Surrogate-model predictions

film of cubic SrO (100) on orthorhombic FeSe2 (010)
functional: estimated r²SCAN+rVV10
work of separation: 0.5 J m⁻²

film of L12 VIr3 (110) on foordite SnNb2O6 (100)
functional: estimated r²SCAN+rVV10
remark: this method failed a lab check: work of separation
work of separation: 1.7 J m⁻²

film of cubic ScPd3 (110) on cubic FeNi3 (110)
functional: estimated r²SCAN+rVV10
work of separation: 3.4 J m⁻²

film of CrB-type TaB (001) on SnSe (100) [Pnma]
functional: estimated r²SCAN+rVV10
remark: this method failed a lab check: work of separation
work of separation: 1.8 J m⁻²

film of hexagonal Ru (10-11) on cubic CaO (100)
functional: estimated r²SCAN+rVV10
remark: this method failed a lab check: work of separation
work of separation: 1.1 J m⁻²

W (110)/C49-structured TiSi2 (111) interface
functional: estimated r²SCAN+rVV10
remark: this method has passed no lab check, and failed one on pairs that react
work of separation: 4.3 J m⁻²

film of cubic TiRu (110) on orthorhombic Ag2BaSnS4 (100)
functional: estimated r²SCAN+rVV10
remark: this method failed a lab check: work of separation
work of separation: 2.3 J m⁻²

film of fcc Au (100) on tetragonal SrHBr (001)
functional: estimated r²SCAN+rVV10
remark: this method failed a lab check: work of separation
work of separation: 0.5 J m⁻²

Pd (111)/Li2O (111) interface
functional: estimated r²SCAN+rVV10
remark: this method failed a lab check: a work of adhesion's change between two substrates
work of separation: 0.8 J m⁻²

film of CrB-type NiB (111) on tetragonal BiOBr (001)
functional: estimated r²SCAN+rVV10
remark: this method failed a lab check: work of separation
work of separation: 0.3 J m⁻²

Fm-3m Th(110) on Cmc21 MoP2(111)
functional: estimated r²SCAN+rVV10
work of separation: 2.9 J m⁻²

film of C15 ZrW2 (111) on TiSi2-type RuAl2 (001)
functional: estimated r²SCAN+rVV10
remark: this method failed a lab check: work of separation
work of separation: 4.4 J m⁻²